Machine-learned estimates follow: all values approximate what the named method would give, and none is a calculation or measurement. Some random noise has been added.

Result for the Sc (hcp)/Si(001) interface with the vanadium interstitial (remark: an idealized interface), ML-predicted r2SCAN level, segregation energy: -2.2 eV.
The bulk-to-interface transfer energy (dopant energy at the best interface site minus that in the semiconductor) that ML-predicted r2SCAN assigns to the NbSi<sub>2</sub>/SiGe(001) heterointerface hosting a single Pd interstitial (remark: an idealized interface) is -1.8 eV.
Property: dopant segregation energy; system: Zn on a host lattice site at an interface site in the Gd (hcp)/Si(001) stack (remark: an idealized interface); ML-predicted r2SCAN value: about -2.2 eV.
We report the ML-predicted r2SCAN segregation energy (energy change on moving the dopant from inside the semiconductor to its most stable interface site) for an interface between Re (hcp) and Ge(110) containing an extra Ta atom between lattice sites (remark: an idealized interface) as about -3.32 eV.
In the ML-predicted r2SCAN description of an interstitial S atom at the La<sub>3</sub>Sn<sub>7</sub>/SiGe(001) interface (remark: an idealized interface), the interfacial segregation energy is about -4.50 eV.
Result for O at an interstitial site at the junction of NiSi<sub>2</sub> and Si(110) (remark: an idealized interface), ML-predicted r2SCAN level, segregation energy (negative when the best interface site is more stable than a site inside the semiconductor): about 0.2 eV.
The interface segregation energy (lowest-energy interface site minus semiconductor bulk site) that ML-predicted r2SCAN assigns to Al occupying one Si site at the junction of Ti<sub>5</sub>Ge<sub>3</sub> (Mn5Si3 type) and SiGe(110) (remark: an idealized interface) is about -0.75 eV.
In the case of a substitutional Al atom at the interface of Si(111) with an overlayer of Ti<sub>2</sub>Ga<sub>3</sub> (remark: an idealized interface), the interfacial segregation energy from ML-predicted r2SCAN is about -1.3 eV.
